# Surrogate-model predictions

* Mg14 O16 Sr1 V1 [Pmmm, #47]: ML-r2SCAN+U net magnetic moment 0.000 μB per atom
* RbIn2NpCl6 [R3]: ML-r2SCAN+rVV10 shifted to the HSE06 gap onset of direct absorption at 10 per μm 5.16 eV
* LaPd2SbSn [P4/nmm]: ML-DFT-r2SCAN transverse sound speed 1.80 km/s
* Bi2 Cu2 Sr1 [P4/nmm, #129]: ML-r2SCAN+rVV10 wavelength (dip in reflectance) 695 nm
* La5GeSn2 [I4/mcm]: ML-DFT-r2SCAN universal anisotropy index 0.34
* As1 O4 Sc1 [Pnma, #62]: ML-DFT-r2SCAN vibrational free energy (50 K) 76.8 meV/atom
* Ag4 Al2 La1 Sc1 [R-3m, #166]: ML-DFT-r2SCAN permittivity at 633 nm (ε2) 13.0
* Cu1 O6 Sr2 U1 [I4/m, #87]: ML-DFT-r2SCAN estimated least direct gap 1.24 eV
* C1 N2 Sr1 [P6<sub>3</sub>/mmc, #194]: ML-r2SCAN shifted to the HSE06 gap onset of direct absorption at 10 per μm 5.82 eV
* Fe2 O14 Ra1 V4 [P-1, #2]: ML-r2SCAN+U elastic constant (C13) 28 GPa
* Ir1 K2 La2 O7 [R-3c, #167]: ML-DFT-HSE06 reflectance below the gap 0.128
* Ni2IrPt3 [Cmmm]: ML-DFT-r2SCAN interband ε2 (1.25 eV) 55.6